Estimated by a model fitted to DFT

| Crystal | Method | Remark | Interfacial work of separation [J m-2] |
|---|---|---|---|
| Al(100) (Fm-3m)/Zr5Te4(110) (I4/m) interface | estimated r²SCAN+rVV10 | - | 1.12 |
| WSi2(001) (I4/mmm)/SrMg2N2(0001) (P-3m1) interface | estimated r²SCAN+rVV10 | this method failed a lab check: work of separation | 2.13 |
| WC(10-10) (P-6m2)/RbAgO(110) (I4/mmm) interface | estimated r²SCAN+rVV10 | this method failed a lab check: work of separation | 0.61 |
| Pmmn Ag3Sn(100) on P213 PdGa(111) | estimated r²SCAN+rVV10 | - | 2.22 |
| Co2Si(001) (Pnma)/Nb(100) (Im-3m) interface | estimated r²SCAN+rVV10 | - | 4.44 |
| Al(111) (Fm-3m)/InN(0001)A (P63mc) interface | estimated r²SCAN+rVV10 | this method failed a lab check: work of separation | 2.6 |
| Zr(0001) (P63/mmc)/SrZn2P2(0001) (P-3m1) interface | estimated r²SCAN+rVV10 | this method failed a lab check: work of separation | 2.31 |
| Tl(0001)–Mo-terminated rhombohedral MoB2-type MoB2(0001) interface | estimated r²SCAN+rVV10 | this method has passed no lab check, and failed one on pairs that react | 2.24 |
| In(101) (I4/mmm)/AuBr(001) (P42/ncm) interface | estimated r²SCAN+rVV10 | this method failed a lab check: work of separation | 0.3 |
| Pm-3n V3Ge(110) on P42/mnm TaO2(110) | estimated r²SCAN+rVV10 | - | 3.28 |
| P63/mmc Cd(0001) on Cmcm TiSi2(010) | estimated r²SCAN+rVV10 | - | 1.84 |
| NiSi(001) (Pnma)/Zr3GeO8(001) (I-42m) interface | estimated r²SCAN+rVV10 | this method failed a lab check: work of separation | 1.99 |
| Al4C3(0001) (R-3m)/BaTiO3(100) (P4mm) interface | estimated r²SCAN+rVV10 | - | 1.76 |
| K(110) (Im-3m)/Bi2Ru2O7(110) (Fd-3m) interface | estimated r²SCAN+rVV10 | - | 1.54 |
| NiAl(110) on Y2SiO5(001) (X2 oxyorthosilicate structure) | estimated r²SCAN+rVV10 | this method failed a lab check: a work of adhesion's change between two substrates | 1.08 |
| I4/mcm Mo5Ge3(110) on P4/mbm V3B2(201) | estimated r²SCAN+rVV10 | - | 4.61 |
| BaCu2O2(001) (I41/amd)/ZnIn2Se4(100) (I-4) interface | estimated r²SCAN+rVV10 | - | 0.79 |
| Sr2GeSe4(010) (Ama2)/GeSb2Te4(0001) (R-3m) interface | estimated r²SCAN+rVV10 | - | 0.31 |
| B13C2(0001) (R-3m)/Zr(0001) (P63/mmc) interface | estimated r²SCAN+rVV10 | - | 5.08 |
| Mo3Ge(100) (Pm-3n)/Mo(110) (Im-3m) interface | estimated r²SCAN+rVV10 | - | 4.81 |
| P-4m2 InGaAs2(100) [zincblende (110)] on Pnma PrScO3(001) | estimated r²SCAN+rVV10 | - | 1.3 |
| NdScO3(001) (Pnma)/RuAs2(010) (Pnnm) interface | estimated r²SCAN+rVV10 | - | 1.2 |
| LaS(100) (Fm-3m)/Ag2SiS3(001) (P21/c) interface | estimated r²SCAN+rVV10 | this method failed a lab check: work of separation | 0.82 |
| Pm-3m TbMg(110) on Fm-3m PbS(100) | estimated r²SCAN+rVV10 | this method failed a lab check: work of separation | 1.96 |